ML estimates for known or invented materials.

[an ML model of a dielectric-dependent hybrid with spin–orbit coupling] junction between SrxPb1−xTiO3 (x = 0.5) and BiGaxSc1−xO3 (x = 0.25) (substrate: CaTiO3(001)) (remark: this method failed a lab check): conduction-band offset (BiGa0.25Sc0.75O3 minus Sr0.5Pb0.5TiO3) = 0.90 eV
[an ML model of a dielectric-dependent hybrid with spin–orbit coupling] junction between β-(AlxGa1−x)2O3 (x = 0.25) and β-(ScxGa1−x)2O3 (x = 0.375) (substrate: β-Ga2O3(010)) (remark: this method failed a lab check): conduction-band offset (β-Sc0.75Ga1.25O3 minus β-Al0.5Ga1.5O3) = 0.34 eV
[an ML model of a dielectric-dependent hybrid with spin–orbit coupling] junction between KNbO3 and CaZrxTi1−xO3 (x = 0.75) (substrate: Ba0.5Pb0.5TiO3(001)) (remark: this method failed a lab check): conduction-band offset (CaZr0.75Ti0.25O3 minus KNbO3) = 1.72 eV
[an ML model of a dielectric-dependent hybrid with spin–orbit coupling] PbTiO3/NaNbO3 on KSbO3(001) (remark: this method failed a lab check): conduction-band offset (NaNbO3 minus PbTiO3) = -0.23 eV
[an ML model of a dielectric-dependent hybrid with spin–orbit coupling] junction between SrZrxSn1−xO3 (x = 0.25) and LaxY1−xLuO3 (x = 0.5) (substrate: LaScO3(001)) (remark: this method failed a lab check): conduction-band offset (La0.5Y0.5LuO3 minus SrZr0.25Sn0.75O3) = 2.30 eV
[an ML model of a dielectric-dependent hybrid with spin–orbit coupling] junction between NaTaxSb1−xO3 (x = 0.5) and SrGeO3 (substrate: SrTiO3(001)) (remark: this method failed a lab check): conduction-band offset (SrGeO3 minus NaTa0.5Sb0.5O3) = -2.43 eV
[an ML model of a dielectric-dependent hybrid with spin–orbit coupling] β-AlGaO3/β-Al0.5In0.25Ga1.25O3 on β-Al1.25In0.5Ga0.25O3(001) (remark: this method failed a lab check): conduction-band offset (β-Al0.5In0.25Ga1.25O3 minus β-AlGaO3) = -0.68 eV
[an ML model of a dielectric-dependent hybrid with spin–orbit coupling] junction between LaInO3 and KNbO3 (substrate: LaInO3(001)) (remark: this method failed a lab check): conduction-band offset (KNbO3 minus LaInO3) = -1.96 eV